Neural-network predictions for materials that may not exist (not calculations):

Q: What does ML-r2SCAN with HSE06 band edges give for Cl on O's site in RaY2Ge2O7F2 (P-1) (in the growth that favours it most) (remark: further charges may be stable)?
A: The formation energy (E_F = E_g/2) is 1.6 eV.

Task: estimate the ML-r2SCAN+rVV10 with HSE06 band edges result for Pb(Bi) in Bi(HSeO3)(SeO3) (No. 9) (defect formation energy minimized over growth conditions) (remark: further charges may be stable).
Answer: formation energy (E_F = E_g/2) -0.2 eV

Task: estimate the ML-r2SCAN+rVV10 with HSE06 band edges result for Ge vacancy in TbGeSe3 (R-3) (in the growth that favours it most) (remark: further charges may be stable).
Answer: formation energy (E_F = E_g/2) 2.1 eV

Task: estimate the ML-r2SCAN with HSE06 band edges result for Fe(Ge) in CdGe4O9 (No. 150) (defect formation energy minimized over growth conditions) (remark: further charges may be stable).
Answer: formation energy (E_F = E_g/2) 1.1 eV

Q: What does ML-r2SCAN+rVV10 with HSE06 band edges give for Sb(Te) in AgHg2AlTe4 (No. 121) (defect formation energy minimized over growth conditions) (remark: further charges may be stable)?
A: The formation energy (E_F = E_g/2) is 0.8 eV.

Task: estimate the ML-r2SCAN with HSE06 band edges result for interstitial H in Li2TaNbO6 (R3) (in the growth that favours it most) (remark: further charges may be stable).
Answer: formation energy (E_F = E_g/2) 0.0 eV

Q: What does ML-r2SCAN+rVV10 with HSE06 band edges give for V(Ba) in Ba4SnTeS4 (No. 1) (defect formation energy minimized over growth conditions) (remark: further charges may be stable)?
A: The formation energy (E_F = E_g/2) is 1.0 eV.

Q: What does ML-r2SCAN+rVV10 with HSE06 band edges give for H(O) in TeSe3O (No. 1) (defect formation energy minimized over growth conditions) (remark: further charges may be stable)?
A: The formation energy (E_F = E_g/2) is 0.8 eV.

Q: What does ML-r2SCAN with HSE06 band edges give for K(Ba) in BaSnO3 (No. 221) (defect formation energy minimized over growth conditions) (remark: further charges may be stable)?
A: The formation energy (E_F = E_g/2) is 0.9 eV.

Task: estimate the ML-r2SCAN with HSE06 band edges result for Nb(i) in BiNbO4 (No. 141) (defect formation energy minimized over growth conditions) (remark: further charges may be stable).
Answer: formation energy (E_F = E_g/2) 1.9 eV

Task: estimate the ML-r2SCAN with HSE06 band edges result for Nb vacancy in Na2SbNbO6 (R3) (in the growth that favours it most) (remark: further charges may be stable).
Answer: formation energy (E_F = E_g/2) 6.4 eV

Q: What does ML-r2SCAN+rVV10 with HSE06 band edges give for Mg on In's site in ScInS3 (Cmc21) (in the growth that favours it most) (remark: further charges may be stable)?
A: The formation energy (E_F = E_g/2) is 0.3 eV.

Q: What does ML-r2SCAN with HSE06 band edges give for F on O's site in C9H7NOS2 (P21/c) (in the growth that favours it most) (remark: further charges may be stable)?
A: The formation energy (E_F = E_g/2) is 1.4 eV.

Q: What does ML-r2SCAN+rVV10 with HSE06 band edges give for Li vacancy in Li2SbS3 (P-1) (in the growth that favours it most) (remark: further charges may be stable)?
A: The formation energy (E_F = E_g/2) is 0.6 eV.

Task: estimate the ML-r2SCAN+rVV10 with HSE06 band edges result for Co(Mg) in ordered Mg0.25Hg0.75S (No. 215) (defect formation energy minimized over growth conditions) (remark: further charges may be stable).
Answer: formation energy (E_F = E_g/2) 0.1 eV

Task: estimate the ML-r2SCAN+rVV10 with HSE06 band edges result for Ge on P's site in BaZn2P2 (P-3m1) (in the growth that favours it most) (remark: further charges may be stable).
Answer: formation energy (E_F = E_g/2) 0.8 eV